Estimates, from a fitted model

# ML-estimated band gap [eV]; ML-estimated Debye temperature [K]; ML-estimated static dielectric constant ε(0); ML-estimated Young's modulus [GPa]; ML-estimated incompressibility [GPa]
CsDyCdTe3: 1.79 140 12.2 30.2 19.6
K0.24Rb2.76Nb2Te11As: 0.82 140 15.3 23.7 18.2
KNdBi2O5: 2.73 260 27.9 76 54
SbCl6O2N: 2.62 160 4.98 13.3 9.4
I0.8Rh0.2: 1.13 120 7.1 24.2 17.9
K2Pd0.98Pt0.02Br4: 1.74 150 5.4 17.7 13.0
ScRhO3: 1.99 530 15.3 230 212
Zn2GeS4: 3.12 320 8.8 70 53